These calculated values have been blurred a little, so none is exact.

The predicted (0/−) thermodynamic transition level above the valence band edge for a Si–C defect pair (Si_B–C_B) in h-boron nitride, using approximate hybrid DFT (HSE06), is 4.35 eV.
For the Ag(Nb) alloy at 450 K, approximate DFT (r2SCAN) gives the free energy change per solute atom on segregation from the bulk to grain boundaries as about -0.02 eV.
Method: approximate r2SCAN+rVV10 with HSE06 band edges; property: VBM of the bottom layer relative to the top layer; structure: a vertical Mo0.25W0.75Te2/MoS2 heterostructure of monolayers (remark: this method failed a lab check: barrier for holes); value: -1.2 eV.
With the approximate hybrid DFT (HSE06) functional, the pair binding energy (neutral pair from neutral constituents, energy released on pairing) for a H–N defect pair (H_i–N_O) in zircon-type hafnium orthosilicate works out to about 5.6 eV.
Question: For a S–B defect pair (S_C–B_C) in cubic diamond (carbon), what is the pair binding energy (neutral pair from neutral constituents, energy released on pairing) in approximate hybrid DFT (HSE06)? Answer: 5.1 eV.
If you need the (2−/3−) thermodynamic transition level above the valence band edge for a Mg–B defect pair (Mg_Si–B_Si) in low quartz (silicon dioxide) (remark: B_Si–Mg_Si(-3) may not be converged), approximate PBE0 gives 5.50 eV.
With exchange and correlation described by approximate hybrid DFT (HSE06), the highest transition-state energy among solute hops for diffusion of O-site Cl via O vacancies in θ-aluminium oxide (singly positive) (remark: At the highest saddle the closed shell isn't the lowest electronic state) is 3.4 eV.
Entry for the Cl-doped Ir Σ13(320) boundary (dopant on the loose substitutional site): approximate r2SCAN (Ansatz, on a learned potential's structure, coarse mesh) per-defect segregation energy = about -3.54 eV.
Density functional theory with approximate r2SCAN+rVV10 with HSE06 band edges puts the VBM of the film relative to the substrate for BaAu2P4(001)/ZnSe(110) at 1.00 eV.
Applied to the Ga dopant occupying Si site 1 in layer 1 of an amorphous Ti0.50(Si,Ge)0.50 contact to Si0.5Ge0.5 (2 Ge and 2 Si nearest neighbors, sample 13), approximate r2SCAN (Ansatz, on VASP's structure, k points: 4) gives the segregation energy E_seg from the bulk as about -0.36 eV.
Using approximate hybrid DFT (HSE06), we find that the migration barrier for 3D diffusion for Be migration by the interstitial mechanism in SrTiO3 (I4/mcm, tetragonal, charge +2) is 1.39 eV.
The migration barrier for 3D diffusion for diffusion of interstitial La in cuprite dicopper oxide (triply positive) (remark: The lowest form's or the saddle's largest moves, in the smaller cell and then in HSE06, add up to over 0.8 Å, so HSE06's value is less sure), according to approximate DFT (r2SCAN), is 0.1 eV.
Based on approximate DFT (r2SCAN), the pair binding energy ((C_N–Zn_Ga)^{-} formed from C_N^{0} + Zn_Ga^{-}, energy released on pairing) for a Zn–C defect pair (Zn_Ga–C_N) in wurtzite gallium(III) nitride is estimated at 0.3 eV.
With approximate r2SCAN (VASP, relaxed), the segregation energy E_seg from the bulk for sample 1 of germanium contacted by amorphous Ti0.50Ge0.50 with the Ge atom at site 3 of plane 1 (adjacent to 2 Ti and 3 Ge) replaced by Se is about -1.6 eV.
The approximate DFT (r2SCAN) value of the E(Ge site, 4th atomic layer of Ge) − E(main interface site) for substitutional Si on the Ge site at the GaAs/Ge(110) interface (1.46·10¹⁴ at./cm²) is about 0.05 eV.
